Surrogate-model predictions

Calculations on face-centered cubic Th (111) on top of rhombohedral Pt<sub>2</sub>Te<sub>3</sub> (0001) with ML-estimated r2SCAN+rVV10 yield a work of separation of 1.71 J/m².
Calculations on L12 ScRh<sub>3</sub> (100) on top of rhombohedral perovskite PrAlO<sub>3</sub> (01-12) with ML-estimated r2SCAN+rVV10 (remark: this method failed a lab check: work of separation) yield a work of separation of 1.96 J/m².
Calculations on tetragonal CuAu (001) on top of tetragonal Ca<sub>4</sub>Sb<sub>2</sub>O (001) with ML-estimated r2SCAN+rVV10 (remark: this method failed a lab check: work of separation) yield a work of separation of 1.67 J/m².
Calculations on orthorhombic perovskite SrNbO<sub>3</sub> (101) on top of cubic Fe<sub>3</sub>O<sub>4</sub> (100) with ML-estimated r2SCAN+rVV10 yield a work of separation of 2.89 J/m².
With ML-estimated r2SCAN+rVV10, we obtain for Pm-3m YPd3(100) on P4/mbm YB4(100) a work of separation of 2.95 J/m².
With ML-estimated r2SCAN+rVV10, we obtain for P21/c MoO2(010) on P-3m1 MgI2(0001) (remark: this method failed a lab check: work of separation) a work of separation of 0.23 J/m².
With ML-estimated r2SCAN+rVV10, we obtain for cubic ScPd<sub>3</sub> (100) on top of cubic PbTe (100) (remark: this method failed a lab check: work of separation) a work of separation of 1.79 J/m².
Calculations on cubic ZnTe (100) on top of tetragonal Ba<sub>3</sub>In<sub>2</sub>O<sub>6</sub> (001) with ML-estimated r2SCAN+rVV10 yield a work of separation of 0.91 J/m².
With ML-estimated r2SCAN+rVV10, we obtain for cubic HfO<sub>2</sub> (110) on top of scheelite HfGeO<sub>4</sub> (103) a work of separation of 2.17 J/m².
With ML-estimated r2SCAN+rVV10, we obtain for hexagonal WC (10-10) on top of cubic GaSb (100) (remark: this method failed a lab check: work of separation) a work of separation of 1.71 J/m².
Calculations on I-42d ZnSnP2(110) on Pnnm PtO2(100) with ML-estimated r2SCAN+rVV10 yield a work of separation of 2.33 J/m².
Calculations on P63/mmc Mg(10-10) on I4/mcm Ta2Si(101) with ML-estimated r2SCAN+rVV10 yield a work of separation of 2.35 J/m².